About these data: all values are estimated by a machine-learned model of the named method and are neither calculated nor measured. Some random noise has been added.

Within the ML-estimated HSE06 approximation, the interstitial trapping energy for the defect in Si made by adding a single Li interstitial to a single C2V defect (remark: all defects neutral) takes the value about 2.3 eV.
The value we adopt for the ML-estimated HSE06 pair binding energy (neutral charge states, negative if unbound) of the first-neighbour pair formed by the Pd-on-Ge substitution and Li at an interstitial site in germanium is about 1.2 eV.
The defect-pair binding energy for Sn on a host lattice site adjacent to a single vanadium interstitial in Si (remark: all defects neutral), according to ML-estimated HSE06, is 0.2 eV.
This section concerns the F-on-Si substitution paired with Sc at an interstitial site at nearest-neighbour distance in SiGe, ordered as zinc blende (the real alloy is random) (remark: all defects neutral), whose pairwise binding energy in ML-estimated HSE06 is 2.6 eV.
Applied to an interstitial Pt atom attached to a complex of one vacancy and two Bi on adjoining lattice sites in silicon (remark: all defects neutral), ML-estimated HSE06 gives the interstitial-to-cluster binding energy as about 2.8 eV.
When a complex of the W_Ge substitutional defect and the S_i defect at nearest-neighbour separation in SiGe is treated with ML-estimated HSE06, the binding energy (separated minus paired, all defects neutral) is 1.6 eV.
ML-estimated HSE06 puts the binding energy (neutral pair relative to its separate neutral parts, positive if bound) for the 1NN complex of a vacancy left by a missing Ge atom with an extra Co atom between lattice sites in Ge (Fd-3m) at 3.1 eV.
Q: What is the ML-estimated HSE06 neutral complex binding energy for a single Re atom replacing Ge in the first coordination shell of an interstitial Zr atom in SiGe, ordered as zinc blende (the real alloy is random)? A: 2.1 eV.
Within the ML-estimated HSE06 approximation, the defect binding energy (pair and separate parts all uncharged, positive means bound) for the nearest-neighbour configuration of Mn on a host lattice site and As occupying one Si site in Si takes the value 1.8 eV.
The ML-estimated HSE06 prediction for the binding energy (cost of moving the two defects far apart, all species neutral) of Nb occupying one Ge site next to Al at an interstitial site in SiGe (F-43m) is about 3.1 eV.
Property: pair binding energy (neutral charge states, negative if unbound); system: interstitial Ta in the first coordination shell of one Na atom in place of a host Ge atom in SiGe, ordered as zinc blende (the real alloy is random); ML-estimated HSE06 value: 2.4 eV.
